ML-r²SCAN+rVV10 predicts that Te0.87Sn0.07Zn0.06 glass (remark: a learned potential made the glass) has a Young's modulus of elasticity of 21.3 GPa. ML-r²SCAN+rVV10 predicts that Si0.5Ge0.43B0.07O1.96 glass (remark: a learned potential made the glass) has a Young's modulus of elasticity of 52.7 GPa. ML-r²SCAN+rVV10 predicts that Al0.56N0.44 glass (2.512 g/cm3) (remark: a learned potential made the glass) has a Young's modulus of elasticity of 252 GPa. ML-r²SCAN+rVV10 predicts that In0.38Si0.31Na0.19Ge0.12O1.53 glass (remark: a learned potential made the glass) has a Young's modulus of elasticity of 73 GPa. ML-r²SCAN+rVV10 gives amorphous Hf71Sr23H6 at 2.066 g/cm³ (remark: a learned potential made the glass) a Young's modulus of elasticity of 46.8 GPa. ML-r²SCAN+rVV10 gives amorphous La62Hf30Zr8 oxide (remark: a learned potential made the glass) a Young's modulus of elasticity of 97 GPa. ML-r²SCAN+rVV10 gives aluminum silicon hafnium oxynitride glass (Si/(Al+Si+Hf) = 0.27, Hf/(Al+Si+Hf) = 0.2, N/(N+O) = 0.16) (remark: a learned potential made the glass) a Young's modulus of elasticity of 142 GPa. ML-r²SCAN+rVV10 predicts that silicon calcium aluminum oxynitride glass (Ca/(Si+Ca+Al) = 0.1, Al/(Si+Ca+Al) = 0.07, N/(N+O) = 0.59) (remark: a learned potential made the glass) has a Young's modulus of elasticity of 164 GPa. ML-r²SCAN+rVV10 predicts that La0.5B0.42Li0.08O1.42 glass (remark: a learned potential made the glass) has a Young's modulus of elasticity of 72 GPa. ML-r²SCAN+rVV10 predicts that Sn0.4H0.31C0.25N0.04 glass (2.464 g/cm3) (remark: a learned potential made the glass) has a Young's modulus of elasticity of 106 GPa. ML-r²SCAN+rVV10 predicts that amorphous La33Ca67 (remark: a learned potential made the glass) has a Young's modulus of elasticity of 20.0 GPa. ML-r²SCAN+rVV10 predicts that C0.58Ni0.42 glass (1.868 g/cm3) (remark: a learned potential made the glass) has a Young's modulus of elasticity of 132 GPa.